Machine-learning estimates, not calculations

formula; space group; system; functional; remark; result
hafnon (hafnium silicate); -; defect pair of the H interstitial and La incorporated on the Hf sublattice; surrogate HSE06 hybrid DFT; shallow levels aren't counted; (0/-2) defect level above the top of the valence band 5.05 eV
ZnSe; F-43m; In migration by the vacancy mechanism, zinc-blende, on Zn's site, paired with a vacancy of Zn, charge -1; surrogate HSE06 hybrid DFT; -; migration barrier 1.59 eV
bixbyite In2O3; Ia-3; N on O's site next to interstitial Mn; estimated HSE06 hybrid DFT; -; pairing energy for (N_O-Mnᵢ)⁺² from N_O⁰ + Mnᵢ⁺² (positive = bound) 1.58 eV
alpha-aluminum oxide; -; aluminum divacancy; ML-HSE06 hybrid DFT; shallow levels aren't counted; (-5/-6) defect level above the top of the valence band 2.99 eV
wurtzite AlN; P63mc; vacancy of Al next to interstitial Cl; ML-HSE06 hybrid DFT; -; pairing energy for (V_Al-Clᵢ)⁻² from V_Al⁻³ + Clᵢ⁺¹ (positive = bound) 4.45 eV
polar orthorhombic hafnia; #29; defect pair of Te incorporated on the O sublattice and Sr incorporated on the Hf sublattice; ML-estimated HSE06 hybrid DFT; shallow levels aren't counted; (0/-2) defect level above the top of the valence band 2.45 eV
beta-silicon nitride; -; defect pair of Zn incorporated on the Si sublattice and Ge incorporated on the Si sublattice; estimated HSE06 hybrid DFT; -; pairing energy for n-type limit, E_F = E_c (positive = bound) -1.45 eV
zinc-blende CdTe; F-43m; Al on Cd's site next to Mn on Cd's site; ML-estimated HSE06 hybrid DFT; -; pairing energy for (Al_Cd-Mn_Cd)⁰ from Al_Cd⁺¹ + Mn_Cd⁻¹ (positive = bound) 0.37 eV
zinc-blende gallium arsenide; -; defect pair of In incorporated on the Ga sublattice and antisite As on the Ga sublattice; ML-predicted HSE06 hybrid DFT; shallow levels aren't counted; (+1/0) defect level above the top of the valence band 0.81 eV
sinoite (disilicon dinitride oxide); -; defect pair of Zr incorporated on the Si sublattice and antisite N on the Si sublattice; estimated HSE06 hybrid DFT; shallow levels aren't counted; (+1/0) defect level above the top of the valence band 2.12 eV
hexagonal La2O3; P-3m1; N on O's site next to interstitial Cl; estimated HSE06 hybrid DFT; shallow levels aren't counted; (+4/+3) defect level above the top of the valence band 1.61 eV
4H-silicon carbide; -; defect pair of the Li interstitial and N incorporated on the Si sublattice; surrogate HSE06 hybrid DFT; -; pairing energy for p-type limit, E_F = E_v (positive = bound) 0.21 eV
hexagonal boron nitride; -; defect pair of O incorporated on the N sublattice and K incorporated on the B sublattice; ML-estimated HSE06 hybrid DFT; -; pairing energy for (K_B-O_N)⁺¹ from K_B⁰ + O_N⁺¹ (positive = bound) 2.88 eV
wurtzite zinc oxide; -; defect pair of the Ni interstitial and a vacancy on the O sublattice; ML-HSE06 hybrid DFT; shallow levels aren't counted; (+3/+2) defect level above the top of the valence band 0.6 eV
silicon-I; -; defect pair of the Fe interstitial and a substitutional S impurity; estimated HSE06 hybrid DFT; -; pairing energy for (S_Si-Feᵢ)⁰ from S_Si⁰ + Feᵢ⁰ (positive = bound) 0.96 eV
ordered Hf₀.₅Zr₀.₅O₂; #7; defect pair of Y incorporated on the Hf sublattice and Be incorporated on the Zr sublattice, ordered arrangement of the alloy atoms; estimated HSE06 hybrid DFT; -; pairing energy for (Be_Zr-Y_Hf)⁻³ from Be_Zr⁻² + Y_Hf⁻¹ (positive = bound) -0.03 eV